# Neural-network predictions for possibly hypothetical materials (not simulated directly)

We ran ML-r2SCAN shifted to the HSE06 gap + SOC on Rb$_2$U$_3$ZrO$_{12}$ (R$\bar{3}$m) and found that its refractive index along the c axis at 589 nm is 1.98.

We ran ML-r2SCAN shifted to the HSE06 gap on Cs2AgCdF6 (I4/mmm, No. 139) and found that its refractive index along the c axis at 589 nm is 1.84.

We ran ML-r2SCAN+rVV10 shifted to the HSE06 gap on Cd$_3$(CO$_3$)(SO$_3$)(OH)$_2$ (Pnma) and found that its refractive index along the c axis at 589 nm is 1.76.

When CoOF (P21/c) is calculated with ML-r2SCAN shifted to the HSE06 gap, the refractive index along the c axis at 589 nm is 2.55.

We ran ML-r2SCAN shifted to the HSE06 gap on K2Ca2(HfO3)3 (R3) and found that its refractive index along the c axis at 589 nm is 1.87.

We ran ML-r2SCAN shifted to the HSE06 gap on Fr$_2$(OH)Br (P2$_1$/m) and found that its refractive index along the c axis at 589 nm is 1.71.

When LiYMg$_2$Cd$_4$Te$_8$ (P$\bar{3}$m1) is calculated with ML-r2SCAN+rVV10 shifted to the HSE06 gap, the refractive index along the c axis at 589 nm is 2.97.

We ran ML-r2SCAN shifted to the HSE06 gap on scandium oxide chloride (Pnma) and found that its refractive index along the c axis at 589 nm is 1.87.

We ran ML-r2SCAN+U shifted to the HSE06 gap on colinowensite (Chinese purple) and found that its refractive index along the c axis at 589 nm is 1.66.

We ran ML-r2SCAN+rVV10 shifted to the HSE06 gap on C$_{24}$H$_{20}$AlI$_4$As (I$\bar{4}$) and found that its refractive index along the c axis at 589 nm is 2.00.

We ran ML-r2SCAN+rVV10 shifted to the HSE06 gap on RbK2Au3Sb2 (R-3m, No. 166) and found that its refractive index along the c axis at 589 nm is 4.45.

When Al$_2$GaSBr$_4$Cl$_3$ (P$\bar{1}$) is calculated with ML-r2SCAN+rVV10 shifted to the HSE06 gap, the refractive index along the c axis at 589 nm is 1.82.